Surrogate-model predictions

Pc Ag2ZnSiS4(010) on P-3m1 MgAl2C2(10-11) was studied in ML-estimated r2SCAN+rVV10, where its work of separation (WoS) equals 1.03 J/m^2.

Within ML-estimated r2SCAN+rVV10, the Ti2InN (0001)/copper indium diselenide (101) interface (remark: this method failed a lab check: work of separation) is found to have a work of separation (WoS) of 3.04 J/m^2.